Crystal  Symmetry  System  Functional  Remark  Formation energy of the defect with the Fermi level at mid-gap, under growth conditions that favour it [eV]
PbCrO4 (lead(II) chromate)  No. 141  P_Cr defect  an ML model of the study of a defect (r²SCAN, against HSE06's band edges, with one trapped carrier's self-interaction removed)  further charges may be stable  0.82